Estimates, from a fitted model

The material of interest, Na₂Nd₂V₂O, has an ML-estimated Debye temperature θ_D of 348 K.